Values estimated by a neural network for real and hypothetical materials.

| Compound | Method | Gibbs free energy of grain boundary segregation [eV] |
|---|---|---|
| Tc in hcp Co at 700 K | ML-r2SCAN meta-GGA | -0.22 |
| Ag alloyed with Tc (T = 450 K) | ML-r2SCAN meta-GGA | -0.04 |
| Cu alloyed with Re (T = 500 K) | ML-r2SCAN meta-GGA | -0.26 |
| Pt alloyed with F (T = 400 K) | ML-r2SCAN meta-GGA | -0.70 |